# Predictions of a model fitted to DFT for possibly hypothetical materials (not calculations)

When W (110) (Im-3m) on PbS (100) (Fm-3m) is calculated with ML-r²SCAN+rVV10 (remark: this method failed a lab check), the work of interfacial separation is 2.3 J/m². We ran ML-r²SCAN+rVV10 on K (100) (Im-3m) on CaMg₂Sb₂ (0001) (P-3m1) (remark: this method failed a lab check) and found that its work of interfacial separation is 0.4 J/m². We ran ML-r²SCAN+rVV10 on HfSiO₄ (100) (I4₁/amd) on PbS (111) (Fm-3m) (remark: this method failed a lab check) and found that its work of interfacial separation is 0.3 J/m². We ran ML-r²SCAN+rVV10 on Ba₄Sb₂O (101) (I4/mmm) on KMgF₃ (110) (Pm-3m) (remark: this method failed a lab check) and found that its work of interfacial separation is 0.6 J/m². When PbSe (100) (Fm-3m) on Tm (0001) (P6₃/mmc) is calculated with ML-r²SCAN+rVV10 (remark: this method failed a lab check), the work of interfacial separation is 2.4 J/m². We ran ML-r²SCAN+rVV10 on B₄C (010) (Cm) on Te₂O₅ (10-1) (P2₁) (remark: this method failed a lab check) and found that its work of interfacial separation is 3.7 J/m². When BaZrO₃ (110) (Pm-3m) on TiO₂ (112) (I4₁/amd) is calculated with ML-r²SCAN+rVV10 (remark: this method failed a lab check), the work of interfacial separation is 1.9 J/m². When SrNb₄O₆ (001) (P4/mmm) on NaHoS₂ (10-14) (R-3m) is calculated with ML-r²SCAN+rVV10 (remark: this method failed a lab check), the work of interfacial separation is 1.1 J/m². When ScB₂ (0001) (P6/mmm) on ZnSe (110) (F-43m) is calculated with ML-r²SCAN+rVV10 (remark: this method failed a lab check), the work of interfacial separation is 2.1 J/m². We ran ML-r²SCAN+rVV10 on Ge (110) (Fd-3m) on ScPt (110) (Pm-3m) (remark: this method failed a lab check) and found that its work of interfacial separation is 2.3 J/m². We ran ML-r²SCAN+rVV10 on MgAu (110) (Pm-3m) on La₂O₃ (110) (Ia-3) (remark: this method failed a lab check) and found that its work of interfacial separation is 1.2 J/m². We ran ML-r²SCAN+rVV10 on AlB₂ (10-11) (P6/mmm) on Pt (100) (Fm-3m), fit 3 (remark: this method failed a lab check) and found that its work of interfacial separation is 4.9 J/m². We ran ML-r²SCAN+rVV10 on R-3m LiRhO2(0001) on Cmcm TlI(111), fit 3 (remark: this method failed a lab check) and found that its work of interfacial separation is 0.7 J/m². We ran ML-r²SCAN+rVV10 on P63/mmc MoTe2(0001) on Pm-3m BaSnO3(100) (remark: this method failed a lab check) and found that its work of interfacial separation is 0.5 J/m². We ran ML-r²SCAN+rVV10 on Ta₂C (10-10) (P-3m1) on Al₂O₃ (01-12) (R-3c) (remark: this method failed a lab check) and found that its work of interfacial separation is 2.4 J/m². We ran ML-r²SCAN+rVV10 on Fm-3m La(100) on Fd-3m LuIr2(111) (remark: this method failed a lab check) and found that its work of interfacial separation is 3.7 J/m². When Ni₃Si (111) (Pm-3m) on GaSb (111)A (F-43m) is calculated with ML-r²SCAN+rVV10 (remark: this method failed a lab check), the work of interfacial separation is 2.1 J/m². When GeS (001) (Pnma) on BaSiO₃ (001) (P2₁2₁2₁) is calculated with ML-r²SCAN+rVV10 (remark: this method failed a lab check), the work of interfacial separation is 0.5 J/m². When Fm-3m RbF(100) on P-3c1 Mg4Ta2O9(0001) is calculated with ML-r²SCAN+rVV10 (remark: this method failed a lab check), the work of interfacial separation is 1.1 J/m². When P63/mmc Mg(10-11) on C2/c LaNbO4(110) is calculated with ML-r²SCAN+rVV10 (remark: this method failed a lab check), the work of interfacial separation is 0.7 J/m². We ran ML-r²SCAN+rVV10 on Pm-3m LuMg(100) on I-43d Bi4Ge3O12(100) (remark: this method failed a lab check) and found that its work of interfacial separation is 5.0 J/m². We ran ML-r²SCAN+rVV10 on TmAu (111) (Pm-3m) on NiO (100) (Fm-3m) (remark: this method failed a lab check) and found that its work of interfacial separation is 2.7 J/m². We ran ML-r²SCAN+rVV10 on KBr (100) (Fm-3m) on ZnTe (110) (F-43m) (remark: this method failed a lab check) and found that its work of interfacial separation is 0.2 J/m². When TiAl (110) (P4/mmm) on Ca₃SnO (100) (Pm-3m) is calculated with ML-r²SCAN+rVV10 (remark: this method failed a lab check), the work of interfacial separation is 1.3 J/m².